Learned estimates of DFT results for possibly hypothetical materials.

formula  space group  method  result
SrSc4Ag2Se8  Pnma  ML-HSE06  refractive index 2.81
Ti8GeAl3  P4/mmm  ML-r2SCAN  cohesive energy with spin-orbit coupling 4.63 eV/atom
SrSc24Fe7Bi4  Immm  ML-r2SCAN  interband ε2 (1.5 eV) 22.0
Ti2IrAg2  I4/mmm  ML-r2SCAN  interband ε2 (0.75 eV) 43.7